* MoTe₂ monolayer on a VSe₂ electrode: ML-r2SCAN+rVV10 unrelaxed work of separation 0.34 J/m²
* monolayer GaS on Zn(0001): ML-r2SCAN+rVV10 unrelaxed work of separation 0.32 J/m²